Predictions of a model fitted to DFT for possibly hypothetical materials.

ML-DFT (r2SCAN) predicts that intermetallic YMnAg2 (space group #166) has a σ_abs/V for a small spherical nanoparticle in water at λ = 700–1350 nm of 5.84 μm²/μm³. ML-r²SCAN+rVV10 gives the chromium bismuth sulfide Cr5BiS2 (space group #139) a R at λ = 633 nm of 44.4 %. ML-r²SCAN+rVV10 predicts that the calcium yttrium aluminum selenide Ca2YAlSe5 (space group #36) has a m_e* along c of 0.79 m_0. ML-r²SCAN and HSE06 gives the lanthanum lithium oxide La3LiO6 (space group #36) a maximum k_t² of 0.38 %. ML-r²SCAN+U predicts that Pb3CaMn3TiO12 (space group Pma2) has a m_e* along c of 1.30 m_0. ML-DFT (r2SCAN) predicts that BaTlLaNbO6 (space group #16) has a m_e* along c of 3.3 m_0. ML-r²SCAN+U gives the barium nickel molybdenum oxide BaNiMo2O8 (space group #148) (temperature: 300 K) a phonon thermal conductivity (κ_ph) of 1.61 W/(m K). ML-DFT (r2SCAN) predicts that intermetallic Mn2NbAl (space group #225) has a real part of the dielectric function at 633 nm of 3.0.